Properties predicted by machine learning for materials that may not exist (not calculations)

We ran ML-r²SCAN on Cu2Hg (space group P6222, no. 180) and found that its formation energy is 0.14 eV/atom.

We ran an ML model of a dielectric-dependent hybrid + SOC on the sodium antimonate/KNb0.5Ta0.5O3 interface on Ba0.5Pb0.5TiO3(001) (remark: this method failed a lab check) and found that its conduction band discontinuity ΔE_c (positive if higher in the second layer) is 0.87 eV.

When Ta_Ti in TiO2 (space group Pca21, no. 29) is calculated with ML-HSE (remark: further charges may be stable), the (0/+) donor level above the valence band is 3.62 eV.

When KAuNpSe3 (space group Cmcm, no. 63) is calculated with ML-HSE, the predicted band gap E_g is 1.50 eV.